Approximate values: calculated results with some random noise added.

Using approximate HSE06 (Ansatz, unrelaxed), we find that the ΔE_seg (bulk reference) for an amorphous Ti0.50Si0.50 contact on Si (sample 11) with Sn in place of the Si atom at site 1 in the film (adjacent to 6 Ti and 2 Si) is 0.52 eV.
The approximate r2SCAN meta-GGA E(solute at interface) − E(solute in bulk AlAs) for tellurium occupying the arsenic site at the boundary between the AlAs layer and the underlying GaAs(001) (0.78×10¹⁴ atoms/cm²) is -0.10 eV.
With approximate HSE06+SOC, the conduction band discontinuity ΔEc (positive if higher in CdS0.9375Te0.0625) for Zn0.3125Mg0.6875Se/CdS0.9375Te0.0625 on InP(001) is about -0.7 eV.
The approximate HSE06+SOC conduction band discontinuity ΔEc (positive if higher in In0.1875Al0.25Ga0.5625As0.6875Sb0.3125) for InP/In0.1875Al0.25Ga0.5625As0.6875Sb0.3125 on a (001) InP substrate is 0.22 eV.
Applied to an aluminum vacancy defect paired with tellurium on the arsenic site in zinc-blende AlAs, approximate HSE06 hybrid DFT gives the trap level Et − Ev (1+/0) as 0.8 eV.
For a system consisting of a tin vacancy defect paired with tantalum on the tin site in cassiterite (SnO2) (remark: Ta_Sn–v_Sn can rearrange into a lower defect), the approximate r2SCAN meta-GGA trap level Et − Ev (2−/3−) is 0.85 eV.
The approximate r2SCAN meta-GGA result for the trap level Et − Ev (0/1−) of Hf on Al's site next to Hf on Al's site in wurtzite AlN (P63mc) is 4.8 eV.
We report the approximate HSE06 hybrid DFT trap depth Ec − Et (2+/0) for silicon on the boron site paired with oxygen on the nitrogen site in cubic BN as about 1.6 eV.
The approximate r2SCAN meta-GGA number for the E(solute at interface) − E(solute in bulk AlN) of P in place of N at the interface of AlN on GaN(0001) (2.85×10¹⁴ per cm²) is -1.53 eV.
Q: What is the approximate HSE06 hybrid DFT shift in band alignment of Si0.5Ge0.5 with respect to silicon for nitrogen occupying Ge or Si lattice sites at the interface of Si0.5Ge0.5 on (001)-oriented silicon (1.69×10¹⁴ atoms/cm²) (remark: another sort of site lies lower; the alloy is an ordered stand-in)? A: 0.0 eV.
Here the valence band discontinuity ΔEv (positive if higher in In2Se3-oct) for a bilayer with PbBi2Te4 on top of In2Se3-oct (remark: this method failed a lab check: barrier for holes) is given by approximate r2SCAN+rVV10 with HSE06 band edges as about -1.32 eV.
In the case of the Zn-on-Al or Zn-on-Ga substitutional defect at the interface of AlN on (0001) GaN (2.85×10¹⁴ atoms/cm²), the E(solute at interface) − E(solute in bulk GaN) from approximate HSE06 hybrid DFT is -0.10 eV.
For Hg0.1875Zn0.8125S0.5625Se0.4375/Zn0.5Mg0.5S0.75Se0.1875Te0.0625 on a (110) Zn0.625Cd0.375S substrate, we find the approximate HSE06+SOC valence band discontinuity ΔEv (positive if higher in Hg0.1875Zn0.8125S0.5625Se0.4375) to be about 0.45 eV.
When the B-on-Al or B-on-In substitutional defect at the interface of In0.5Al0.5As on (001) InP (1.43×10¹⁴ atoms/cm²) is treated with approximate r2SCAN meta-GGA, the E(solute at interface) − E(solute in bulk InP) is about -0.17 eV.
With exchange and correlation described by approximate HSE06 hybrid DFT, the energy change on moving the impurity from bulk germanium to the interface for carbon replacing germanium or silicon at the interface between the Ge layer and the Si0.25Ge0.75(001) substrate (1.59×10¹⁴ atoms/cm²) (remark: the alloy is an ordered stand-in) is about -0.2 eV.
